# A fitted model's guesses for known or invented materials

monoclinic MgZr<sub>9</sub>In<sub>4</sub>Cu<sub>6</sub>Pd<sub>13</sub> [C2/m] | ML-DFT (r2SCAN) | ρ·λ 26 ×10⁻¹⁶ Ω m²